* LiBaP (C2/m, monoclinic), Zn substituting for Li: ML-r2SCAN+rVV10 with HSE06 band edges (remark: further charges may be stable) transition level ε(1+/0) measured down from the CBM 0.01 eV
* Sr2TeS2Cl4 (P1, triclinic): ML-r2SCAN+rVV10 energy separation between the two lowest conduction bands 0.39 eV
* SnAs4Se8 (F-43m, cubic), (210) surface: ML-r2SCAN+rVV10 estimated energy gap at the surface 0.40 eV
* SrRu3B2 (P6/mmm, hexagonal): ML-r2SCAN meta-GGA Re εr at 633 nm wavelength -3.6
* TaNbVO7F (P4/nmm, tetragonal): ML-r2SCAN shifted to the HSE06 gap long-wavelength refractive-index anisotropy 0.194
* Ga3AsO6 (P2/m, monoclinic): ML-r2SCAN meta-GGA estimated band gap with SOC 3.35 eV
* LaCo2As3 (P-3m1, trigonal): ML-r2SCAN meta-GGA Js 0.087 T
* Ba3CaMg4F16 (Cm, monoclinic), evaluated at temperature T = 300 K: ML-r2SCAN meta-GGA median phonon MFP for thermal transport 4.1 nm
* Ti6AlSn (P4/mmm, tetragonal): ML-r2SCAN meta-GGA E 144 GPa
* CaMoO4 (P2/c), at 300 K: ML-r2SCAN meta-GGA ω at 90% κph accumulation 398 1/cm
* ZnSnSbP (Cc, monoclinic): ML-r2SCAN meta-GGA Poisson's ratio ν 0.258
* B6H8Li2I2N2 (P-1, triclinic): ML-r2SCAN+rVV10 Poisson's ratio ν 0.292